tetragonal Hf3Ni8Ge5O24 (I41/a, tetragonal); ML-r²SCAN; net moment: 0.001 μB per atom
rhombohedral Ga3In5Tl3PdCs8 (R-3, rhombohedral); ML-r²SCAN+rVV10; net moment: 0.000 μB per atom
tetragonal YSb2Ge2 (P4/mbm, tetragonal); ML-r²SCAN; net moment: 0.000 μB per atom
triclinic U3SrRb4S12 (P-1, triclinic); ML-r²SCAN+rVV10; net moment: 0.000 μB per atom
YMgSi2O6 (R3); ML-r²SCAN+rVV10; net moment: 0.000 μB per atom
orthorhombic Cd4Mg2SeS5 (Pmc21, orthorhombic); ML-r²SCAN+rVV10; net moment: 0.000 μB per atom
tetragonal Ir5NiDy (P4/mmm, tetragonal); ML-r²SCAN (remark: 4f moments left out); net moment: 0.002 μB per atom
monoclinic RhCoZr2 (C2/m, monoclinic); ML-r²SCAN; net moment: 0.000 μB per atom